Learned estimates of DFT results (not calculations).

ML-r2SCAN meta-GGA run on PbIn2S4 (Cccm, orthorhombic), at 300 K finished: median lifetime (heat carriers) = 2.26 ps
ML-r2SCAN meta-GGA run on Mg2LuNbO6 (P2_1/c, monoclinic), at 300 K finished: median lifetime (heat carriers) = 7.6 ps
ML-r2SCAN+U run on CuAl2O4 (Imma, orthorhombic), at 300 K finished: median lifetime (heat carriers) = 18.4 ps
ML-r2SCAN meta-GGA run on Na3EuHo5Te6S4 (P21), at 300 K finished: median lifetime (heat carriers) = 12.0 ps
ML-r2SCAN meta-GGA run on InO2 (C2/c, monoclinic), at 300 K finished: median lifetime (heat carriers) = 14.9 ps
ML-r2SCAN meta-GGA run on MgGa6Sn3Hg2O18 (P-1), at 300 K finished: median lifetime (heat carriers) = 11.9 ps
ML-r2SCAN meta-GGA run on LiSrF3 (Pm-3m, cubic), at 300 K finished: median lifetime (heat carriers) = 0.85 ps
ML-r2SCAN+U run on MnVTaO6 (Pbcn, orthorhombic), at 300 K finished: median lifetime (heat carriers) = 8.0 ps
ML-r2SCAN meta-GGA run on Cd3Te2O9 (P2/c, monoclinic), at 300 K finished: median lifetime (heat carriers) = 8.3 ps
ML-r2SCAN+U run on Dy2CoMnO6 (P2_1/c, monoclinic), at 300 K finished: median lifetime (heat carriers) = 17.1 ps
ML-r2SCAN meta-GGA run on Ba3Sr3Y8O18 (P-1), at 300 K finished: median lifetime (heat carriers) = 11.0 ps
ML-r2SCAN+rVV10 run on Li6MgGeSb3As (Pm, monoclinic), at 300 K finished: median lifetime (heat carriers) = 7.9 ps